# Properties predicted by machine learning for known or invented materials (not calculations)

compound, space group, system, method, remark, result
Cu3Au (111) coating on Ti-terminated 312 MAX-structured Ti3AlC2 (0001), -, -, ML-r2SCAN+rVV10, this method failed a lab check, ideal work of separation 4.1 J/m^2
Ti4Ni15Rh, "P4/mmm, #123", (102) surface plane, ML-r2SCAN, -, γ_surf 2.6 J/m^2